Surrogate-model predictions for possibly hypothetical materials

When HoCuW2O8 [P2/c] is calculated with ML-DFT-r2SCAN, the effective mass of electrons is 2.9 m0.
We ran ML-DFT-r2SCAN on a neutral Ge vacancy (V_Ge) in Hf2TiCu2Ni4Ge6 [Cm] (Ge-rich) and found that its formation enthalpy is 1.19 eV.
When Ca5Sb3 on AlN (000-1) is calculated with ML-r2SCAN with HSE06 band edges (remark: this method failed a lab check), the Schottky barrier height for electrons is 2.59 eV.
We ran ML-r2SCAN+rVV10 on a-In0.34Sn0.3Ca0.19Hf0.17Ox (remark: a learned potential made the glass) and found that its formation energy E_f is -2.38 eV per atom.
We ran ML-r2SCAN with HSE06 band edges on LaRh2 on AlGaAs2 (110) (remark: this method failed a lab check) and found that its Schottky barrier height for electrons is 0.84 eV.
We ran ML-DFT-r2SCAN on InPdZn4 [P6/mmm] and found that its plasma frequency is 6.96 eV.
We ran ML-DFT-r2SCAN on a-C0.4N0.35Zr0.25 (ρ = 1.795 g/cm³) (remark: a learned potential made the glass) and found that its static dielectric constant is 16.0.
We ran ML-DFT-HSE06 on VZnCr5F19 [P63/mmc] and found that its estimated VBM–CBM gap is 2.20 eV.
When the hexagonal BN (0001)/Ca3WO6 (001) heterojunction is calculated with ML-r2SCAN+rVV10 with HSE06 band edges, the VBM of BN relative to Ca3WO6 is 0.39 eV.
We ran ML-r2SCAN+rVV10 with HSE06 band edges on an Ag vacancy (V_Ag) in AgGaN2 [I-42d] (remark: further charges may be stable) and found that its charge-state transition level (0/−1) referenced to the VBM is 0.25 eV.
We ran ML-r2SCAN+rVV10 on Cs5TlCl6 [C2/m] and found that its K0 is 16.5 GPa.
When antimony(III) oxyfluoride (SbOF) [Cc] is calculated with ML-r2SCAN+rVV10, the estimated VBM–CBM gap is 3.61 eV.
We ran ML-DFT-r2SCAN on MnFeCoPt [F-43m] and found that its intrinsic resistivity at 300 K is 6.6 μΩ·cm.
We ran ML-DFT-r2SCAN on Al3Ga on amorphous Al2O3 (remark: a learned potential made the glass) and found that its unrelaxed W_sep is 1.58 J/m2.
We ran ML-DFT-r2SCAN on Pd4CuIn3 [P4/mmm] and found that its E_form is -0.49 eV per atom.
When Mg2InPS2 [P3m1] is calculated with ML-r2SCAN+rVV10, the K0 is 63 GPa.
We ran ML-r2SCAN with HSE06 band edges on Cd incorporated on the Y sublattice (Cd_Y) in yttrium arsenate (YAsO4) [I41/amd] (in the growth that favours it most) (remark: further charges may be stable) and found that its formation energy with the Fermi level at midgap is 0.68 eV.
When Gd2MgO4 [Pbam] is calculated with ML-DFT-r2SCAN, the modulus of elasticity in shear is 65 GPa.
We ran ML-r2SCAN+rVV10 with HSE06 band edges on Tl(0001) on ZnAl2O4(001) (spinel structure) and found that its Schottky barrier height for electrons is 2.06 eV.
We ran ML-DFT-r2SCAN on V8Ag16SbAs7O48 [P-31m] and found that its effective mass of electrons is 3.5 m0.
We ran ML-DFT-r2SCAN on the (010) face of Cu2RuSiSe3S [Cm] and found that its γ_surf is 0.68 J/m2.
We ran ML-DFT-r2SCAN on KAgBe2F6 [P312] and found that its optical dielectric constant calculated with r2SCAN is 2.01.
When the (10-14) face of Li12Cd6In [R-3] is calculated with ML-RPBE, the E_ads(O) from RPBE is -1.91 eV.
We ran ML-DFT-r2SCAN on MgRhPdGe [F-43m] and found that its plasma frequency is 6.02 eV.